Rough figures, taken from calculations and perturbed at random

When a Be_B-Al_B pair in hexagonal BN is calculated with approximate hybrid DFT (HSE06), the (+/0) donor level above the valence band is 0.38 eV.

When a Hᵢ-Ti_Hf pair in hafnon (HfSiO₄) is calculated with approximate hybrid DFT (HSE06), the (0/2-) transition level above the valence band is 5.43 eV.

We ran approximate hybrid DFT (HSE06) on a F_C-As_Si pair in 4H-SiC [P6₃mc, no. 186] and found that its (+/0) donor level above the valence band is 2.5 eV.

When Be on Ga's site next to Li on Ga's site in wurtzite GaN [P63mc] is calculated with approximate hybrid DFT (HSE06) (remark: the host may rearrange around Be_Ga–Li_Ga(+1); the host may rearrange around Be_Ga–Li_Ga(0)), the (+/0) donor level above the valence band is -0.48 eV.

We ran approximate hybrid DFT (HSE06) on a Hf_Si center in α-quartz SiO₂ (remark: at or just beyond a band edge in HSE06) and found that its (0/-) acceptor level above the valence band is 8.28 eV.

We ran approximate hybrid DFT (HSE06) on Sn on Ga's site next to interstitial H in zinc-blende GaAs [F-43m] and found that its (2+/0) transition level above the valence band is 0.41 eV.

We ran approximate hybrid DFT (HSE06) on Mg on Hf's site next to Ti on Hf's site in HfZrO4 [Pc] (an ordered alloy) (remark: the host may rearrange around Mg_Hf–Ti_Hf(+2); the host may rearrange around Mg_Hf–Ti_Hf(+1)) and found that its (2+/+) double donor level above the valence band is 0.69 eV.

We ran approximate hybrid DFT (HSE06) on a Va_Sn-In_Sn pair in α-SnO [P4/nmm, no. 129] and found that its (-/3-) transition level above the valence band is 0.35 eV.